a-Sb$_{22}$Se$_{16}$Si$_{45}$Te$_{17}$ | ML-r2SCAN with HSE06's shift (remark: a learned potential made the glass; this method failed a lab check) | predicted Tauc gap: 0.85 eV
amorphous As49Ge21Se30 | ML-r2SCAN with HSE06's shift (remark: a learned potential made the glass; this method failed a lab check) | predicted Tauc gap: 1.01 eV